According to ML-r2SCAN+SOC, Ti<sub>3</sub>Ba<sub>3</sub>Br<sub>2</sub>O<sub>14</sub> (R3m, rhombohedral) has a valence spin splitting coefficient α of 0.0699 eV Å.

At the ML-DFT (r2SCAN) level, Ga<sub>3</sub>Sc<sub>4</sub>Y<sub>2</sub>C<sub>3</sub> (C2/c, monoclinic) shows a resistivity times mean free path of 32.4 ×10⁻¹⁶ Ω m².

According to ML-DFT (r2SCAN), V<sub>2</sub>AsGa (P4/mmm, tetragonal) has an interband ε2 (0.75 eV) of 27.4.

According to ML-r2SCAN+rVV10 with HSE06 band edges, Sb-site C in Ca<sub>4</sub>Sb<sub>2</sub>O (I4/mmm, tetragonal) (remark: further charges may be stable) has a transition level below conduction band (0/-1) of 1.09 eV.